Compound & Space group & Functional & Result \\
\hline
CaMg5As4 & P-3m1 & ML-r2SCANh & ion-clamped dielectric constant 7.99 \\
K2NaVO4 & C2/m & ML-r²SCAN & electronic part of the relative permittivity at the r²SCAN level 2.70 \\
magnesium silicon nitride & Pmc21 & ML-r²SCAN & electronic part of the relative permittivity at the r²SCAN level 4.11 \\
La2Cu2O2SeS & P4mm & ML-r²SCAN & ion-clamped dielectric constant 6.86 \\
Sc6FeSi2S14 & P-6 & ML-r2SCAN and HSE06 & ion-clamped dielectric constant 6.50 \\
TlFeO(BO3) & I-4 & ML-r2SCAN+U and HSE06 & ion-clamped dielectric constant 4.09 \\
Cs2CdH4 & P-1 & ML-HSE06 & ion-clamped dielectric constant 2.96 \\
YIn7N8 & I4cm & ML-HSE06 & ion-clamped dielectric constant 6.58 \\
CuSr2Ta2N5 & P2 & ML-r²SCAN & electronic part of the relative permittivity at the r²SCAN level 7.09 \\
Li2Dy2Al2Si2O11 & Pmc21 & ML-r2SCAN+U and HSE06 & ion-clamped dielectric constant 2.99 \\
La2O3 & Ia-3 & ML-r²SCAN & ion-clamped dielectric constant 4.00 \\
RaHfZr2Cd2Sn6O21 & C2 & ML-HSE06 & ion-clamped dielectric constant 3.75 \\
Ba4GaIr2O10 & Cmc21 & ML-HSE06 & ion-clamped dielectric constant 5.75 \\
C16H14BrNO2 & P21 & ML-r²SCAN & ion-clamped dielectric constant 2.95 \\
BaSnTeO6 & P-31c & ML-HSE06 & ion-clamped dielectric constant 3.13 \\
Ba2MnAs2 & Ibam & ML-HSE06 & ion-clamped dielectric constant 8.2 \\
Sr15Zr2Ge7O33 & R3m & ML-HSE06 & ion-clamped dielectric constant 3.19 \\
Ti3SnO7 & P21/m & ML-r²SCAN & electronic part of the relative permittivity at the r²SCAN level 6.31 \\
SrGeTeO6 & P42nm & ML-r²SCAN & electronic part of the relative permittivity at the r²SCAN level 3.76 \\
BaCN2 & Pnnm & ML-r²SCAN & ion-clamped dielectric constant 3.20 \\
Cs4Cu3F10 & C2 & ML-HSE06 & ion-clamped dielectric constant 2.33 \\
Sr2GeTe4 & R-3m & ML-r2SCANh & ion-clamped dielectric constant 7.17 \\
ordered BaHf0.5Ti0.5N2 & P4mm & ML-r²SCAN & ion-clamped dielectric constant 7.10 \\
Mg2HfSnO6 & R3 & ML-HSE06 & ion-clamped dielectric constant 3.62 \\